# Neural-network predictions

With ML-HSE06, we obtain for orthorhombic SrEr2O4 (space group #62) (remark: 4f levels left out) an estimated band gap of 5.38 eV.

With ML-HSE06, we obtain for orthorhombic Rb3BrF2 (space group #71) an estimated band gap of 5.94 eV.